Machine-learning estimates for known or invented materials (not first-principles results).

Ca3TeSe2 (space group Pmmn)
functional: ML-r2SCAN+rVV10
direction-averaged phonon thermal conductivity of the isotopically pure crystal at 300 K from the Boltzmann transport equation with r2SCAN: 6.4 W/m·K